Estimates for ideal, clean interfaces

According to ML-estimated r²SCAN+rVV10, fcc platinum(100) with a tetragonal Cr5B3(001) overlayer has a work of separation of 6.31 J/m².
According to ML-estimated r²SCAN+rVV10, orthorhombic ScAlN2(110) [wurtzite (10-10)] with a cubic yttrium phosphide (100) overlayer (remark: this method failed a lab check: work of separation) has a work of separation of 1.18 J/m².